At the ML-r2SCAN+U level, Cu2MnAl2V4O16 [C2/m] shows a predicted E_g^dir of 0.67 eV.
According to ML-HSE06+D3, Zn3Rb4As2S2 [Pccm, No. 49] has a predicted E_g^dir of 1.88 eV.